Neural-network predictions for real and hypothetical materials.

ML-r²SCAN+rVV10 run on (001)-oriented AuRh₃Sb surface [C2/m] finished: work function = 4.95 eV
ML-r2SCAN meta-GGA run on (201)-oriented LaCuGa surface [P2₁3] finished: work function = 3.36 eV
ML-r2SCAN meta-GGA run on (001)-oriented LuZrTa₂Ti₃N₆ surface [P4/nmm] finished: work function = 2.09 eV
ML-r²SCAN+rVV10 run on (021)-oriented CaGe₂ surface [Cmcm] finished: work function = 3.99 eV